Q: What does ML-r2SCAN give for neutral V_O in Al2SiO5 (Pm) (O-rich)?
A: The E_f is 5.91 eV.

Q: What does ML-HSE06 give for W3B4O15 (Pm)?
A: The estimated band gap Eg is 3.77 eV.

Q: What does ML-r2SCAN give for CsSbO3 (P4mm)?
A: The heat of formation is -1.60 eV atom⁻¹.

Task: estimate the ML-r²SCAN+rVV10 result for In2WO7 (P-1).
Answer: incompressibility 109 GPa

Task: estimate the ML-r2SCAN result for the (1 1 1) facet of Nb2ReFe (Fm-3m).
Answer: work function Φ 3.78 eV

Q: What does ML-r²SCAN on a learned potential's paths give for platinum hopping between interstitial positions in Pt4Al3I (Pmmm) (path: the easiest)?
A: The migration energy barrier is 0.83 eV.

Q: What does an ML model of the study of adsorption in HSE06 (starting from r²SCAN's structures) give for the (10-2) surface of Ca2TiReO6 (P21/c)?
A: The HSE06 ΔE_ads(H) is -0.81 eV.

Task: estimate the ML-r2SCAN result for IrSn/GaAs(110).
Answer: energy per unit interface area 0.77 J m⁻²

Q: What does ML-r2SCAN give for La4RhGa3 (Pmm2)?
A: The heat of formation is -0.67 eV atom⁻¹.

Task: estimate the ML-HSE06 result for SrCdO2 (Fd-3m).
Answer: estimated band gap Eg 2.91 eV

Task: estimate the ML model of the study of adsorption in HSE06+D4 (starting from r²SCAN's structures) result for the (0 1 0) facet of Y2IrO6 (P212121).
Answer: oxygen adsorption energy E_ads at the HSE06-D4 level 2.71 eV

Task: estimate the ML-r²SCAN+rVV10 result for the Ag(100)/In(001) interface (remark: this method failed a lab check).
Answer: work per unit area to separate the interface into two free surfaces 1.63 J m⁻²